These calculated values have been blurred a little, so none is exact

With approximate HSE06, we obtain for the sulfur-sulfur pair (S_{O}–S_{O}) in B4 ZnO a transition level above valence band (+2/0) of 0.43 eV.

Calculations on the carbon-vacancy pair (C_{O}–V_{O}) in baddeleyite-type HfO2 with approximate HSE06 yield a transition level above valence band (+4/0) of 2.52 eV.

With approximate HSE06, we obtain for C on O's site next to Zr on Ga's site in beta-Ga2O3 (C2/m) (remark: C_O–Zr_Ga(+4) has rearranged away from the named sites; C_O–Zr_Ga(+4) may not be converged) a transition level above valence band (+4/+1) of 2.49 eV.

With approximate HSE06, we obtain for the scandium-silicon pair (Sc_{Al}–Si_{Al}) in w-AlN a transition level above valence band (+1/0) of 5.15 eV.

With approximate HSE06, we obtain for La on Ca's site next to Y on Ca's site in CaF2 (Fm-3m) a transition level above valence band (+2/+1) of 7.9 eV.

With approximate HSE06, we obtain for the nitrogen-oxygen pair (N_{B}–O_{N}) in hexagonal BN a transition level above valence band (+1/0) of 1.92 eV.

With approximate HSE06, we obtain for a nitrogen-site vacancy (V_{N}) in beta-Si3N4 a transition level above valence band (+3/+1) of 0.68 eV.

With approximate HSE06, we obtain for Al on Ge's site next to N on O's site in α-quartz GeO2 (P3121) (remark: Al_Ge–N_O(+2) has rearranged away from the named sites; the host may rearrange around Al_Ge–N_O(+2)) a transition level above valence band (+2/+1) of 1.06 eV.